These calculated values have been blurred a little, so none is exact.

What does approximate r²SCAN give for the lowest total energy found for defects 4.57 Å apart minus that of the nearest pair in the 0 charge state of the Ag_Zn-Cl_O complex in ZnO? 0.32 eV.
If you need the lowest total energy found for defects 3.64 Å apart minus that of the nearest pair in the +1 charge state for the Li_Mg-V_O complex in MgO, approximate r²SCAN gives 0.8 eV.
We consider the Cu_Zn-V_O complex in ZnO, for which the approximate r²SCAN lowest total energy found for defects 3.23 Å apart minus that of the nearest pair in the +1 charge state is 0.5 eV.
According to approximate r²SCAN, the lowest total energy found for defects 3.61 Å apart minus that of the nearest pair in the -1 charge state for the B_Si-V_C complex in 4H-SiC equals 0.98 eV.
